Neural-network predictions for possibly hypothetical materials (not simulated directly).

| crystal | space group | functional | remark | ω_max(Γ) [1/cm] |
|---|---|---|---|---|
| Co2In2O7 | #141 | ML-r2SCAN+U | without LO-TO splitting | 728 |